Estimates, from a fitted model

Under ambient conditions, PCaF7 has an ML-estimated atomic volume of 14.3 Å³.
Under ambient conditions, Tl3Sb has an ML-estimated atomic volume of 29 Å³.
Under ambient conditions, AlCuPO5 has an ML-estimated atomic volume of 13.0 Å³.
Under ambient conditions, AlV2NaLuH3O10 [C2/c] has an ML-estimated atomic volume of 12.8 Å³.
Under ambient conditions, LuRb2Ge4O10F has an ML-estimated atomic volume of 15.5 Å³.
Under ambient conditions, PCl5 (phosphorus(V) chloride) [P6_3/mmc] has an ML-estimated atomic volume of 27 Å³.
Under ambient conditions, LiHSe (lithium hydroselenide) has an ML-estimated atomic volume of 18.1 Å³.
Under ambient conditions, Ru2Mn3Rb9Br21 has an ML-estimated atomic volume of 32 Å³.